{"compound": "orthorhombic Ca1 Rh2 Zn1", "space_group": "Pmmn", "method": "ML-r²SCAN", "ε′(633 nm)": -2.0}
{"compound": "monoclinic Al3 Ir1 Ni5 Sc12 Zr6", "space_group": "C2/m", "method": "ML-r²SCAN", "ε′(633 nm)": 0.0}
{"compound": "orthorhombic Fe5 Ge2 La4", "space_group": "Cmmm", "method": "ML-r²SCAN", "ε′(633 nm)": 0.9}
{"compound": "cubic Ni1 Rh2 Sn1", "space_group": "Fm-3m", "method": "ML-r²SCAN", "ε′(633 nm)": -0.3}
{"compound": "rhombohedral Cu9 Sr1 Y2", "space_group": "R-3m", "method": "ML-r²SCAN", "ε′(633 nm)": -10.2}
{"compound": "tetragonal Ir2 Nb1 Pt1", "space_group": "P4/mmm", "method": "ML-r²SCAN", "ε′(633 nm)": 18.4}
{"compound": "monoclinic Ho2 Re2 Ru6 Sb1 Si3 Zr6", "space_group": "P2_1/c", "method": "ML-r²SCAN", "ε′(633 nm)": 11.0}
{"compound": "trigonal In3 Pd26 Y2 Zn19", "space_group": "P31m", "method": "ML-r²SCAN", "ε′(633 nm)": -7.5}
{"compound": "orthorhombic Ni12 Rh3 Ru8 Sc22 Ti3", "space_group": "Pmmm", "method": "ML-r²SCAN", "ε′(633 nm)": -0.2}
{"compound": "Sr2MgZn", "space_group": "P4/mmm", "method": "ML-r²SCAN", "ε′(633 nm)": -5.4}
{"compound": "trigonal Co8 Cu2 Ni2 Te17 Zr1", "space_group": "P3m1", "method": "ML-r²SCAN", "ε′(633 nm)": 3.9}
{"compound": "rhombohedral Ga1 N1 Zr2", "space_group": "R-3m", "method": "ML-r²SCAN", "ε′(633 nm)": 1.4}
{"compound": "orthorhombic FeP (iron monophosphide)", "space_group": "Pnnm", "method": "ML-r²SCAN", "ε′(633 nm)": 13.5}
{"compound": "orthorhombic La6 P6 Pd4 Ti2 Zr1", "space_group": "Fmm2", "method": "ML-r²SCAN", "ε′(633 nm)": 5.5}
{"compound": "orthorhombic Ba1 Ga3 Rh1", "space_group": "Imma", "method": "ML-r²SCAN", "ε′(633 nm)": 5.1}
{"compound": "tetragonal Cu3 Zn1 Zr4", "space_group": "P4/mmm", "method": "ML-r²SCAN", "ε′(633 nm)": -2.0}
{"compound": "tetragonal Ir6 Ru1 Ti1", "space_group": "P4/mmm", "method": "ML-r²SCAN", "ε′(633 nm)": -5.8}
{"compound": "tetragonal Ag3 Ge4 In1 Sr2", "space_group": "P-4m2", "method": "ML-r²SCAN", "ε′(633 nm)": 3.0}
{"compound": "hexagonal Ni1 P2 Ti2", "space_group": "P6_3/mmc", "method": "ML-r²SCAN", "ε′(633 nm)": 1.5}
{"compound": "orthorhombic Ce1 Ni4 Y1", "space_group": "Pmn2_1", "method": "ML-r²SCAN", "ε′(633 nm)": -1.4}
{"compound": "monoclinic Cu3 Ir2 Ni4 Rh1 Sr1", "space_group": "Pc", "method": "ML-r²SCAN", "ε′(633 nm)": -9.3}
{"compound": "monoclinic Ge3 I5 La6", "space_group": "C2/m", "method": "ML-r2SCAN+rVV10", "ε′(633 nm)": 6.4}
{"compound": "SrIr4In8", "space_group": "I4/mmm", "method": "ML-r²SCAN", "ε′(633 nm)": -2.5}
{"compound": "monoclinic Ba4 Ni2 Zr3", "space_group": "C2/m", "method": "ML-r²SCAN", "ε′(633 nm)": -0.9}
{"compound": "trigonal Au1 In6 La8 Rh2", "space_group": "P31m", "method": "ML-r²SCAN", "ε′(633 nm)": -1.8}
{"compound": "orthorhombic Cu1 Sr1 Y1", "space_group": "Pmma", "method": "ML-r²SCAN", "ε′(633 nm)": -7.1}
{"compound": "tetragonal ThAs2 (thorium diarsenide)", "space_group": "P4/nmm", "method": "ML-r²SCAN", "ε′(633 nm)": 6.6}
{"compound": "LaNiIrSnP", "space_group": "P4/nmm", "method": "ML-r²SCAN", "ε′(633 nm)": 3.4}
{"compound": "Ba6NbIn5", "space_group": "Cmmm", "method": "ML-r²SCAN", "ε′(633 nm)": -5.1}
{"compound": "cubic Fe4 Hf1 Mn1", "space_group": "F-43m", "method": "ML-r²SCAN", "ε′(633 nm)": -2.9}
{"compound": "MoCrB", "space_group": "Pmma", "method": "ML-r²SCAN", "ε′(633 nm)": 4.2}
{"compound": "monoclinic C2 Nb2 Zr1", "space_group": "C2/c", "method": "ML-r²SCAN", "ε′(633 nm)": 1.9}